Machine-learning estimates, not calculations

* tetragonal SrTiO3, Lu substituting for Ti paired with a Cu interstitial: ML-HSE06 binding energy, neutral complex from neutral partners 3.06 eV